Compound	Symmetry	System	Functional	Remark	Result
MgBe2N2(0001)/monoclinic ZrO2(11-1)	-	-	ML-r2SCAN+rVV10	this method failed a lab check	ideal work of separation 1.2 J m-2
K(110) on NbN(110) (rock salt structure)	-	-	ML-r2SCAN+rVV10	this method failed a lab check	ideal work of separation 1.1 J m-2
LaMo on amorphous HfO2	-	-	ML-r2SCAN	a learned potential made the glass; this method failed a lab check	Φm,eff 3.3 eV
triclinic C6H3N2SBr(001) slab	P-1	from the bulk band edges	ML-r2SCAN	-	ionisation energy 5.7 eV
Sr3Au2As2	C2/m	-	ML-r2SCAN+rVV10	-	G 24 GPa
Li2ZnGeTe4	I-42m	-	ML-r2SCAN+rVV10	-	G 13 GPa
amorphous Al34Sb21Se45 (at.%)	-	-	ML-r2SCAN with HSE06's shift	a learned potential made the glass; this method failed a lab check	estimated optical band gap (Tauc) 1.4 eV
tetragonal CuBiSiSe4(100) slab	I-4	from the bulk band edges	ML-r2SCAN	-	ionisation energy 5.5 eV